The numbers that follow are not calculations or measurements: all are machine-learned estimates of what the specified method would give. Some random noise has been added.

Within the surrogate r²SCAN approximation, the segregation energy (energy change on moving the dopant from inside the semiconductor to its most stable interface site) for a single nickel interstitial located at the Ge(001)/Sc5Si3 boundary (remark: an idealized interface) takes the value -1.59 eV.
In surrogate r²SCAN, the best-site segregation energy (interface minus semiconductor interior) associated with interstitial zirconium located at the SiGe(001)/a-Ti0.8Si0.2O2 boundary (remark: an idealized interface; a learned potential made the glass) is about -4.0 eV.
If you need the minimum segregation energy (interface minus semiconductor interior, at the most favourable site) for an interface between Zn and Si(001) containing antimony occupying one Si site (remark: an idealized interface), surrogate r²SCAN gives about -1.70 eV.
Note that the surrogate r²SCAN interfacial dopant segregation energy for the nickel interstitial located at the Si(110)/Ta3Sn boundary (remark: an idealized interface) is -2.2 eV.
Surrogate r²SCAN puts the interface segregation energy for an interface between a-Si0.7Ge0.3O2 and Si(001) containing one hydrogen atom in an interstitial position (remark: an idealized interface; a learned potential made the glass) at -2.18 eV.
For interstitial manganese in the interfacial region of a-Ta0.8B0.2O2.3/Si3Ge(001) (remark: an idealized interface; a learned potential made the glass), the surrogate r²SCAN minimum segregation energy (interface minus semiconductor interior, at the most favourable site) is -0.37 eV.
